Output of a DFT surrogate (not simulated directly)

Calculations on amorphous Si$_{24.4}$Al$_{9.7}$Y$_{1.8}$O$_{60.3}$N$_{3.8}$ with an ML model of a learned potential yield a density of 2.53 g/cm³.
With an ML model of a learned potential, we obtain for amorphous Se-Sb-As-Ge (13 at.% Sb, 9 at.% As and 7 at.% Ge, balance Se) a density of 4.51 g/cm³.
With an ML model of a learned potential, we obtain for amorphous Al73Si17Sc10 oxide a density of 2.89 g/cm³.
Calculations on amorphous Te-As-Se-Si (37 at.% As, 16 at.% Se and 7 at.% Si, balance Te) with an ML model of a learned potential yield a density of 4.80 g/cm³.